- La2RhAu in P21/m, (100) surface: an ML model of the study of adsorption in HSE06+D4 (starting from r2SCAN's structures) ΔE_H* (HSE06+D4) -0.82 eV
- In2SbAsSe6 in Cmc2_1, (130)-oriented surface: ML-RPBE H adsorption energy (RPBE) 0.43 eV
- SrFeS3 in Pm-3m, (100)-oriented surface: ML-RPBE Cl adsorption energy (RPBE) -0.17 eV
- CrTa4Se8 in P6_3/mmc, (10-11)-oriented surface: an ML model of the study of adsorption in HSE06 (starting from r2SCAN's structures) CO adsorption energy (HSE06) -1.56 eV